| Formula | Symmetry | System | Functional | Remark | Result |
|---|---|---|---|---|---|
| K2V4Ti2Ni3O6 | C2/m | - | ML-r²SCAN | - | predicted energy band gap 0.0 eV |
| amorphous germanium-silicon-antimony-selenium (42 at.% Ge, 11 at.% Si, 13 at.% Sb and 34 at.% Se) | - | - | an ML model of a learned potential | - | specific mass 4.6 g cm⁻³ |
| ZnCo6Y12 (110) surface | Im-3 | - | ML-r²SCAN | - | electron work function 3.3 eV |
| Cr3Ge on BP(001) | - | - | ML-r²SCAN | - | interfacial energy 2.0 J/m^2 |
| W | Im-3m | dilute Y dopant | ML-r²SCAN | - | impurity solution energy relative to its pure element 2.5 eV |
| tetragonal barium molybdate (001)/tetragonal mercuric iodide (001) interface | - | - | ML-r2SCAN+rVV10 with HSE06 band edges | - | valence-band offset (BaMoO4 minus HgI2) -1.5 eV |
| TaGaSr2O6 | I4/m | Sr-site La, under the most favorable growth conditions for the defect | ML-r2SCAN with HSE06 band edges | further charges may be stable | ΔH_f (E_F = E_VBM + E_g/2) -0.6 eV |
| Sm2O5Si | Pbcn | - | ML-HSE | 4f levels left out | predicted energy band gap 6.2 eV |
| niobium-tin on top of gallium arsenide (100) | - | - | ML-r2SCAN with HSE06 band edges | this method failed a lab check | n-type SBH 0.6 eV |
| amorphous Tm0.8Tb0.2O1.5/indium arsenide stack | - | - | ML-r2SCAN with hybrid band edges | a learned potential made the glass; this method failed a lab check; 4f levels left out | CBO (Tm0.8Tb0.2O1.5 relative to InAs) 3.1 eV |
| amorphous silicon-selenium-sulfur (11 at.% Si, 81 at.% Se and 8 at.% S) | - | - | ML-r2SCAN+D3 | a learned potential made the glass | predicted band gap E_g excluding band-tail states 1.8 eV |
| HfAs2O7 | P2_1 | - | ML-r²SCAN | - | effective mass (holes) 8 mₑ |